{"compound": "film of trigonal MgBr2(0001) on tetragonal Nb3Si2(100)", "method": "ML-r²SCAN+rVV10", "remark": "this method failed a lab check", "ideal work of separation [J/m^2]": 0.52}
{"compound": "Y7Hf7TiNb", "space_group": "Cmme, No. 67", "method": "ML-r2SCAN", "free-carrier plasma frequency [eV]": 2.26}
{"compound": "Hg3MgSi5", "space_group": "Fdd2", "method": "ML-r2SCAN", "formation enthalpy [eV per atom]": 0.17}
{"compound": "BaCa3Zn2SnSe8", "space_group": "I-4, No. 82", "method": "ML-r2SCAN", "optical dielectric constant calculated with r2SCAN": 5.90}
{"compound": "a-B0.56Hf0.33Al0.11O1.665", "method": "ML-r²SCAN with HSE06's shift", "remark": "a learned potential made the glass; this method failed a lab check", "predicted Eg (Tauc) [eV]": 6.18}
{"compound": "VPd2 on GaP(001)", "method": "ML-r²SCAN with HSE06 band edges", "remark": "this method failed a lab check", "n-type Schottky barrier [eV]": 1.23}
{"compound": "BaZn3Sn2", "space_group": "C2/m, No. 12", "method": "ML-r2SCAN", "remark": "without LO-TO splitting", "highest Γ-point phonon frequency [1/cm]": 193}
{"compound": "Sr2ZnP2", "space_group": "Ibam", "method": "ML-r²SCAN+rVV10", "mh [m_e]": 0.64}
{"compound": "monolayer InSe on ZrN(100)", "method": "ML-r²SCAN+rVV10", "work per unit area to rigidly separate the interface [J/m^2]": 1.70}
{"compound": "monoclinic YTaO4(010)/tetragonal Ca4Sb2O(001) heterostructure", "method": "ML-r²SCAN+rVV10 with HSE06 band edges", "valence band offset Ev(YTaO4) − Ev(Ca4Sb2O) [eV]": -4.72}
{"compound": "amorphous Si71Bi24B5 oxynitride with 16% N", "method": "ML-r²SCAN+rVV10", "remark": "a learned potential made the glass", "tensile modulus [GPa]": 70}
{"compound": "BaSrAlNbO6", "space_group": "F-43m", "system": "interstitial Se", "method": "an ML model of the study of a defect (r²SCAN, against HSE06's band edges)", "remark": "further charges may be stable", "E_form (mid-gap Fermi level, growth conditions favoring the defect) [eV]": 7.20}
{"compound": "a-Ge0.24S0.76", "method": "ML-r²SCAN with HSE06's shift", "remark": "a learned potential made the glass; this method failed a lab check", "predicted Eg (Tauc) [eV]": 2.42}
{"compound": "a-Al0.57In0.36Ta0.07O1.57", "method": "ML-r²SCAN+rVV10", "remark": "a learned potential made the glass", "mass density [g/cm³]": 5.13}
{"compound": "HfTe2/single-layer WS2 contact", "method": "ML-r²SCAN+rVV10 with HSE06 band edges", "remark": "this method failed a lab check", "n-type Schottky barrier [eV]": 1.06}
{"compound": "MoAl3", "space_group": "I4/mmm, No. 139", "method": "ML-r2SCAN", "resistivity ρ at 300 K [μΩ-cm]": 20.4}
{"compound": "a-SiYAlTiOxNy (Si:Y:Al:Ti = 40:27:26:7, O:N = 64:36)", "method": "an ML model of a learned potential", "mass density [g/cm³]": 3.64}
{"compound": "MgZn2I6", "space_group": "Fdd2, No. 43", "system": "(001) face", "method": "ML-r²SCAN+rVV10", "surface energy σ [J/m^2]": 0.14}
{"compound": "Na2Sr3PaS6", "space_group": "C2/m, No. 12", "method": "ML-r²SCAN+rVV10", "predicted band gap [eV]": 0.78}
{"compound": "Y3ScMoW3N12", "space_group": "Cmcm", "method": "ML-r2SCAN", "predicted band gap [eV]": 1.53}
{"compound": "Sc4InAsSe9", "space_group": "P2_1/m, No. 11", "method": "ML-r²SCAN+rVV10", "average electron effective mass [m_e]": 0.61}
{"compound": "Au2EuBr3", "space_group": "P-43n", "method": "ML-r²SCAN+rVV10", "average electron effective mass [m_e]": 0.42}
{"compound": "LiCa3B5Te2O15", "space_group": "F222", "method": "ML-PBEsol", "predicted band gap [eV]": 3.55}
{"compound": "amorphous ZrO2 with a Cd3Pt metal gate, with 4.5 O/nm² at the interface", "method": "ML-r2SCAN", "remark": "a learned potential made the glass", "unrelaxed Wad [J/m^2]": 3.01}